Surrogate-model predictions

Q: What does ML-predicted r2SCAN give for the Pd interstitial [+1] in tetragonal ZrO2?
A: The energy barrier for diffusion (excluding formation) is 1.69 eV.

Q: What does ML-predicted HSE06 give for a complex of an Au_C substitution and sulfur on the carbon site in 4H-SiC?
A: The binding energy for Au_C(-2) + S_C(+1) → Au_C–S_C(-1) is 2.22 eV.

Task: estimate the ML-estimated HSE06 result for a N vacancy beside S at a N site in wurtzite GaN (remark: shallow levels aren't counted).
Answer: transition level below conduction band (+1/0) 0.63 eV

Task: estimate the ML-estimated r2SCAN result for substitutional Hf on the Be sublattice diffusing with a Be vacancy carrying total charge 0 in wurtzite BeO.
Answer: rate-limiting migration barrier 2.55 eV

Task: estimate the ML-HSE06 result for the As monovacancy in the first coordination shell of Al on the Ga sublattice in zinc-blende GaAs.
Answer: binding energy (positive if they attract) (Fermi level at the conduction band's bottom) 0.11 eV

Task: estimate the estimated HSE06 result for a nearest-neighbor pair of Re on the Si site and Be in place of one Si atom in β-Si3N4 (remark: shallow levels aren't counted).
Answer: -1/-2 charge-state transition energy above the VBM 4.09 eV

Q: What does ML-HSE06 give for Se occupying one O site directly beside a vacancy left by a missing In atom in bixbyite In2O3?
A: The pair binding energy (Se_O(+2) + v_In(+1) → Se_O–v_In(+3)) is 5.55 eV.

Q: What does ML-HSE06 give for Fe hopping via vacancies in Al2O3 (R-3c) (corundum, on Al's site, paired with a vacancy of Al, charge -4)?
A: The migration enthalpy is 2.33 eV.